Neural-network predictions (not simulated directly)

According to ML-r2SCAN+rVV10, AlAu2GeSe4 (I-42m) has an elastic stiffness C12 of 57 GPa.

At the ML-r2SCAN shifted to the HSE06 gap level, KPaO2S (#99) shows an ordinary index no at 589 nm (E ⊥ c) of 2.1.

At the ML-r²SCAN level, KNiSb4 (#63) shows a bulk modulus of 39 GPa.

At the ML-r²SCAN level, EuAl2 (#194) (remark: probably metallic, and in good metals electrons carry most of the heat) shows a lower limit of lattice thermal conductivity of 0.77 W/mK.

According to ML-r²SCAN, Sc2Ni3As4Pt2 (#194) has an energy change from FM to the most stable non-FM ordering of 0 meV per magnetic atom.

According to ML-r2SCAN+SOC, CdPtI6 (#163) has a r2SCAN band gap with spin-orbit coupling of 1.0 eV.

At the ML-r2SCAN+rVV10 shifted to the HSE06 gap level, Rb3LiCe2Te6 (C2/m) shows a long-wavelength Δn of 0.3.

At the ML-r²SCAN level, Ba3SrAl4Si3Sn2O18 (P21) shows a volume of 15 Å^3/atom.

According to ML-r2SCAN with HSE06 band edges, a Mg substitutional on La (Mg_La) in SrLaInO4 (#29) (in the growth that favours it most) (remark: further charges may be stable) has a defect formation energy at the valence band maximum (q = 0) of 2.2 eV.

At the ML-r²SCAN level, Ca4Ta3GaCu9Ge3 (#1) shows a SOC-corrected formation energy of -0.2 eV atom⁻¹.

At the ML-r²SCAN level, SiSb2 (#70) shows a Poisson's ratio ν of 0.28.

According to ML-r²SCAN, Pd2Al7 (P-31m) has an ε2 at 633 nm of 31.

According to ML-r2SCAN+rVV10, Ba11As4Se5 (#9) has a calculated density of 5.1 g/cc.

At the ML-r2SCAN+rVV10 level, a neutral S vacancy (V_S) in ordered Mg0.5Cd0.5S (#122) (S-rich) shows a formation energy without structural relaxation of 4.4 eV.

According to ML-r²SCAN, K2UO4(100) (#55) has an occupied surface-state energy relative to the VBM of 0.22 eV.

According to ML-r²SCAN, a neutral Fe vacancy (V_Fe) in FeCo2NiPt2 (#65) has a total magnetic moment difference (cell with one vacancy minus perfect cell) of -2.92 μB.